Estimated by a model fitted to DFT

[ML-predicted r²SCAN+rVV10] rhombohedral CuRhO2(01-12)/cubic AlSb(100): work of separation = 1.7 J m⁻²